compound; symmetry; case; theory; remark; result
MnAsO₄·H₂O; C2/c; -; ML-r²SCAN+rVV10; -; formation energy per atom -1.46 eV atom⁻¹
tetragonal Mg₂NF(101)/hexagonal WSe₂(0001) heterojunction; -; -; ML-r²SCAN+rVV10 with HSE06 band edges; -; valence band offset (Mg₂NF relative to WSe₂) 0.24 eV
interface of Ge with Al₀.₆₈₇₅In₀.₃₁₂₅As, (001) orientation, at the in-plane lattice constant of GaAs; -; -; ML-HSE06 + SOC; this method failed a lab check; conduction band offset (In₀.₃₁₂₅Al₀.₆₈₇₅As relative to Ge) 0.16 eV
interface of LaScO₃ with LaY₀.₅Al₀.₅O₃, (001) orientation, at the in-plane lattice constant of PbTiO₃; -; -; an ML model of a dielectric-dependent hybrid + SOC; this method failed a lab check; valence band offset (LaScO₃ relative to LaAl₀.₅Y₀.₅O₃) 0.12 eV
Si0.84375Ge0.15625/Si0.8125Ge0.1875 on Ge(110); -; -; ML-HSE06 + SOC; this method failed a lab check; valence band offset (Si₀.₈₄₃₇₅Ge₀.₁₅₆₂₅ relative to Si₀.₈₁₂₅Ge₀.₁₈₇₅) -0.01 eV
Hg2ZnS3; Cc; -; ML-r²SCAN+rVV10; -; average lattice thermal conductivity κL at 300 K without isotope scattering (Boltzmann transport equation, r2SCAN) 0.59 W/m-K
NaLuSiO4; Pnma; (120) surface; ML-r2SCAN meta-GGA; -; IP 5.68 eV
Na₂ZnF₄; P2₁/c; -; ML-r2SCAN meta-GGA; without LO-TO splitting; highest Γ-point phonon frequency 491 cm-1